Ni2Bi2S5(122) surface (space group P4_2/m, tetragonal), from the bulk band edges; ML-HSE06 hybrid DFT; ionization potential: 5.9 eV
ZnSr4O5(101) surface (space group C2/m, monoclinic), from the bulk band edges; ML-HSE06 hybrid DFT; ionization potential: 4.6 eV
BeLu2O4(001) surface (space group C2/m, monoclinic), from the bulk band edges; ML-HSE06 hybrid DFT; ionization potential: 7.1 eV
bismuth sulfide(101) surface (space group Pnma, orthorhombic), from the bulk band edges; ML-r2SCAN+rVV10; ionization potential: 6.3 eV
Ba3ScBi2B9O21 (space group P212121), (210) surface, from the bulk band edges; ML-HSE06 hybrid DFT; ionization potential: 7.2 eV
calcium orthostannate(001) surface (space group Fddd, orthorhombic), from the bulk band edges; ML-HSE06 hybrid DFT; ionization potential: 7.4 eV
Hg2Br3F(20-1) surface (space group C2/m, monoclinic), from the bulk band edges; ML-r2SCAN meta-GGA; ionization potential: 7.2 eV
ZnTe (space group F-43m), (110) surface, from the bulk band edges; ML-HSE06 hybrid DFT; ionization potential: 5.6 eV
WNiSiO6(001) surface (space group Cc, monoclinic), from the bulk band edges; ML-r2SCAN+U; ionization potential: 7.9 eV
W6AsCl17(101) surface (space group C2, monoclinic), from the bulk band edges; ML-r2SCAN+U+rVV10; ionization potential: 6.5 eV
KPO2S(110) surface (space group P-1, triclinic), from the bulk band edges; ML-r2SCAN+rVV10; ionization potential: 6.1 eV
Al7MnF24(001) surface (space group P-1, triclinic), from the bulk band edges; ML-HSE06 hybrid DFT; ionization potential: 11.1 eV
Sc3SbMoC3N7(11-3) surface (space group P-1, triclinic), from the bulk band edges; ML-HSE06 hybrid DFT; ionization potential: 4.8 eV
rubidium tetrachloroaurate(111) surface (space group C2/c, monoclinic), from the bulk band edges; ML-r2SCAN+rVV10; ionization potential: 7.5 eV
Y6Lu2Zn2Ru2O19 (space group P-1), (010) surface, from the bulk band edges; ML-HSE06 hybrid DFT; ionization potential: 6.7 eV
C16H13F6N5O(01-2) surface (space group P1, triclinic), from the bulk band edges; ML-r2SCAN meta-GGA; ionization potential: 6.1 eV
BeAlSiAs3 (space group C2), (131) surface, from the bulk band edges; ML-r2SCAN+rVV10; ionization potential: 5.4 eV
MoSb2O8 (space group P2/c), (110) surface, from the bulk band edges; ML-HSE06 hybrid DFT; ionization potential: 9.9 eV
GdScO3 (space group C2/c), (001) surface, from the bulk band edges; ML-r2SCAN meta-GGA; ionization potential: 5.8 eV
Ca2GaRuO6 (space group P21/c), (10-1) surface, from the bulk band edges; ML-r2SCAN meta-GGA; ionization potential: 6.0 eV
HgSHCl(001) surface (space group P2_12_12_1, orthorhombic), from the bulk band edges; ML-r2SCAN meta-GGA; ionization potential: 6.8 eV
potassium hexafluorohafnate(10-10) surface (space group P-3m1, trigonal), from the bulk band edges; ML-HSE06 hybrid DFT; ionization potential: 9.0 eV
Be(H2AsO2)2 (space group P41212), (001) surface, from the bulk band edges; ML-r2SCAN+rVV10; ionization potential: 6.3 eV
CsLaSe2O8(100) surface (space group P2_1/c, monoclinic), from the bulk band edges; ML-HSE06 hybrid DFT; ionization potential: 8.4 eV
MnSnO3 (space group P63mc), (10-10) surface, from the bulk band edges; ML-HSE06 hybrid DFT; ionization potential: 5.8 eV
Nb4CuO11(010) surface (space group P2_1/c, monoclinic), from the bulk band edges; ML-HSE06 hybrid DFT; ionization potential: 8.5 eV
Rh2In2SeS(100) surface (space group P2_1, monoclinic), from the bulk band edges; ML-r2SCAN meta-GGA; ionization potential: 4.9 eV
Sr2ScNbO6 (space group P21/c), (10-1) surface, from the bulk band edges; ML-r2SCAN meta-GGA; ionization potential: 6.5 eV
HfTi2O6 (space group C2/c), (110) surface, from the bulk band edges; ML-HSE06 hybrid DFT; ionization potential: 8.3 eV
Hf(SeO3)2 (space group P21/c), (11-1) surface, from the bulk band edges; ML-r2SCAN meta-GGA; ionization potential: 7.7 eV
Ag4CdSi2S7 (space group Cc), (010) surface, from the bulk band edges; ML-r2SCAN+rVV10; ionization potential: 6.0 eV
Na3VSe4 (space group I-43m), (110) surface, from the bulk band edges; ML-r2SCAN+rVV10; ionization potential: 4.6 eV